crystal & symmetry & case & functional & migration barrier [eV] \\
\hline
La2ZnScS5 & Cmc21 & La migration by the vacancy mechanism, path: the easiest & ML-r2SCAN on a learned potential's paths & 2.30 \\
orthorhombic calcium telluride (CaTe) & No. 62 & Te vacancy (V_Te) diffusion, ion charge: -2, path: the easiest & ML-r2SCAN+rVV10 on a learned potential's paths & 1.39 \\
tetragonal Sr₄GeS₅ & No. 79 & interstitial Ge diffusion, ion charge: 2, path: the easiest & ML-r2SCAN+rVV10 on a learned potential's paths & 0.60 \\
cubic strontium aluminum niobium oxide (Sr₂AlNbO₆) & No. 225 & O vacancy (V_O) diffusion, ion charge: -2, path: the easiest & ML-HSE06 on a learned potential's paths & 0.80 \\
monoclinic aluminum tungsten oxide (Al₆WO₁₂) & No. 5 & O vacancy (V_O) diffusion, ion charge: -2, path: the easiest & ML-r2SCAN on a learned potential's paths & 1.50 \\
monoclinic barium americium tungsten oxide (Ba₂AmWO₆) & No. 12 & Ba vacancy (V_Ba) diffusion, ion charge: 2, path: the easiest & ML-HSE06 on a learned potential's paths & 1.76 \\
hexagonal Ta₅Si₃N & No. 193 & N vacancy (V_N) diffusion, path: the easiest & ML-r2SCAN on a learned potential's paths & 2.86 \\
monoclinic ordered K₀.₇₅Na₀.₂₅TiCu₃S₄ & No. 14 & interstitial Cu diffusion, ion charge: 1, path: the easiest & ML-r2SCAN+rVV10 on a learned potential's paths & 0.30 \\